The numbers that follow are not calculations or measurements: all are machine-learned estimates of what the specified method would give. Some random noise has been added.

ML-estimated r2SCAN | Ta(110) bonded to AlF3(11-20) (rhombohedral trifluoride structure) with an amount of F equivalent to 3/4 ML in between (remark: not checked against measurements) | relaxed separation energy per unit area | 0.4 J/m²
With the ML-estimated r2SCAN functional, the work of separation after relaxation for the Na(110)-on-litharge-type SnO(001) interface carrying a sheet density of 9.6e14 P atoms per cm² (remark: not checked against measurements) works out to about 0.2 J/m2.
We consider the TiN(001)/α-MoB-type MoB(112) stack with a sheet density of 9.1e14 N atoms per cm² between the layers (remark: not checked against measurements), for which the ML-estimated r2SCAN work of separation (relaxed separated slabs minus the joined interface, per unit area, with the impurity on its preferred side) is 1.0 J/m2.
For Se on a host lattice site located at the Ge(001)/RhSi (FeSi type) boundary (remark: an idealized interface), the ML-estimated r2SCAN interfacial segregation energy (energy at the preferred interface site, taking the semiconductor interior as zero) is -2.11 eV.
We consider Ge (Fd-3m) containing an extra Li atom between lattice sites attached to a vacant site bordered by two C in substitutional positions (remark: all defects neutral), for which the ML-estimated HSE06 binding energy of the added interstitial is 2.70 eV.
With ML-estimated r2SCAN, the best-site segregation energy for Si on the Ge sublattice located at the Ge(001)/RhGe boundary (remark: an idealized interface) is -0.5 eV.
For the bulk-to-interface segregation energy of the Gd3Si5 (AlB2 type with ordered vacancies)/SiGe(110) interface with an interstitial C atom (remark: an idealized interface), ML-estimated r2SCAN yields about -3.1 eV.
If you need the neutral-state binding energy for the 1NN complex of N at a site normally held by Ge with interstitial O in germanium, ML-estimated HSE06 gives about 1.6 eV.
With exchange and correlation described by ML-estimated r2SCAN, the segregation energy (negative when the best interface site is more stable than a site inside the semiconductor) for one In atom in place of a host Si atom placed at the V3B2-on-Si(001) interface (remark: an idealized interface) is -1.5 eV.
ML-estimated HSE06 | GaAs (F-43m) with one H atom in an interstitial position sitting right next to one Se atom in place of a host As atom | pair dissociation energy (energy needed to split the neutral pair into isolated neutral defects) | 0.5 eV
Within ML-estimated HSE06, the binding energy (neutral pair relative to its separate neutral parts, positive if bound) for the 1NN complex of the Fe_Ga substitutional defect with Sb substituting for Ga in zinc-blende GaP comes to 1.08 eV.
The predicted dopant segregation energy for substitutional As at the SiGe(110) face beneath a layer of V (remark: an idealized interface), using ML-estimated r2SCAN, is about -1.2 eV.
